Machine-learning estimates, not calculations

Compound & Symmetry & System & Theory & Remark & Result \\
\hline
Si & - & interstitial Co diffusion, q = -1 & ML-predicted r²SCAN & - & migration barrier 0.33 eV \\
wurtzite ZnO & P63mc & Zr on Zn's site next to interstitial Na & ML-HSE & - & binding energy (positive if they attract) (Zr_Zn(+2) + Na_i(+1) → Zr_Zn–Na_i(+3)) -0.96 eV \\
beta-Ga2O3 & C2/m & Mg on Ga's site next to Na on Ga's site & surrogate HSE & shallow levels aren't counted & transition level above valence band (0/-1) 1.24 eV \\
low quartz (SiO2) & - & pair made of Be replacing Si and the C interstitial & ML-predicted HSE & - & binding energy (positive if they attract) (Fermi level at the valence band's top) 3.87 eV \\
InP & - & vacancy-mediated Cd diffusion on the In sublattice, q = -4 & estimated HSE & - & migration barrier 1.87 eV \\
sphalerite (ZnS) & - & pair made of C replacing S and the H interstitial & ML-predicted HSE & - & binding energy (positive if they attract) (C_S(-2) + H_i(+1) → C_S–H_i(-1)) 2.84 eV \\
zinc blende SiC & - & pair made of B replacing Si and Cl replacing C & ML-estimated HSE & shallow levels aren't counted & transition level above valence band (+2/+1) 1.91 eV \\
zircon-type ZrSiO4 & - & pair made of Nb replacing Si and a Zr vacancy & ML-predicted HSE & - & binding energy (positive if they attract) (Nb_Si(+1) + v_Zr(-4) → Nb_Si–v_Zr(-3)) 2.01 eV \\
zinc-blende ZnSe & F-43m & B on Zn's site next to interstitial N & ML-estimated HSE & shallow levels aren't counted & transition level below conduction band (+1/0) 1.95 eV \\
rutile SnO2 & P42/mnm & pair made of Cl replacing O and the Mn interstitial & ML-estimated HSE & - & binding energy (positive if they attract) (Cl_O(+1) + Mn_i(+2) → Cl_O–Mn_i(+3)) -0.85 eV \\
MgO & - & vacancy-mediated Ba diffusion on the Mg sublattice, q = -2 & surrogate HSE & - & migration barrier 2.62 eV \\
baddeleyite-type HfO2 & - & pair made of Re replacing Hf and Sn replacing Hf & ML-predicted HSE & shallow levels aren't counted & transition level above valence band (0/-2) 4.48 eV \\
AlAs & - & pair made of Zn replacing Al and the C interstitial & ML-HSE & - & binding energy (positive if they attract) (Zn_Al(-1) + C_i(+2) → Zn_Al–C_i(+1)) 1.19 eV \\
zinc blende SiGe & - & pair made of B replacing Ge and Fe replacing Si, an ordered alloy & ML-predicted HSE & - & binding energy (positive if they attract) (B_Ge(-1) + Fe_Si(+1) → B_Ge–Fe_Si(0)) 0.44 eV \\
2H-WSe2 & - & pair made of La replacing W and the Li interstitial & ML-HSE & - & binding energy (positive if they attract) (Fermi level at mid-gap) 0.62 eV \\
GaN & - & pair made of Ba replacing Ga and Be replacing Ga & ML-predicted HSE & shallow levels aren't counted & transition level above valence band (-1/-2) 1.87 eV \\
zinc blende BN & - & interstitial Pd diffusion, q = 0 & ML-estimated r²SCAN & - & migration barrier 1.1 eV \\
bixbyite In2O3 & Ia-3 & As on O's site next to interstitial Li & ML-estimated HSE & - & binding energy (positive if they attract) (As_O(+3) + Li_i(+1) → As_O–Li_i(+4)) -0.69 eV \\
ZnTe & - & pair made of Ga replacing Zn and the H interstitial & surrogate HSE & - & binding energy (positive if they attract) (Ga_Zn(+1) + H_i(+1) → Ga_Zn–H_i(+2)) -0.21 eV \\
C-type Y2O3 & - & pair made of In replacing Y and an Y vacancy & estimated HSE & - & binding energy (positive if they attract) (between neutral defects) 0.44 eV \\
InGaZnO4 & P2/m & Hf on Zn's site next to W on In's site, an ordered alloy & estimated HSE & shallow levels aren't counted & transition level above valence band (+4/+3) 2.04 eV \\
CaF2 & Fm-3m & pair made of Cd replacing Ca and Mg replacing Ca & surrogate HSE & shallow levels aren't counted & transition level above valence band (0/-2) 8.38 eV \\
zircon-type HfSiO4 & - & interstitial W diffusion, q = +3 & estimated HSE & - & migration barrier 1.12 eV \\
alpha-Al2O3 & - & pair made of C replacing O and interstitial O & surrogate HSE & shallow levels aren't counted & transition level above valence band (+4/+3) 1.75 eV \\
cuprite (Cu2O) & - & pair made of Si replacing O and the Be interstitial & ML-estimated HSE & shallow levels aren't counted & transition level above valence band (+1/0) 1.37 eV \\
anatase TiO2 & I41/amd & As on Ti's site next to Y on Ti's site & ML-estimated HSE & - & binding energy (positive if they attract) (Fermi level at the conduction band's bottom) 0.09 eV \\
rhombohedral perovskite LaAlO3 & - & pair made of Ag replacing La and the Cl interstitial & surrogate HSE & shallow levels aren't counted & transition level above valence band (-2/-3) 3.68 eV \\
diamond-cubic Ge & Fd-3m & Sn on Ge's site next to W on Ge's site & estimated HSE & - & binding energy (positive if they attract) (Sn_Ge(0) + W_Ge(+2) → Sn_Ge–W_Ge(+2)) 0.13 eV \\
HfZrO4 & Pc & pair made of C replacing O and Li replacing Hf, an ordered alloy & surrogate HSE & - & binding energy (positive if they attract) (C_O(+3) + Li_Hf(-3) → C_O–Li_Hf(0)) 3.14 eV \\
GaAs & - & pair made of Sc replacing Ga and the Cr interstitial & estimated HSE & shallow levels aren't counted & transition level below conduction band (+2/+1) 1.21 eV \\
bulk 2H-WS2 & - & interstitial Si diffusion, q = +2 & ML-predicted r²SCAN & - & migration barrier 1.29 eV \\
wurtzite AlN & P63mc & Sc on Al's site next to Si on N's site & ML-HSE & shallow levels aren't counted & transition level above valence band (+3/+2) 1.03 eV \\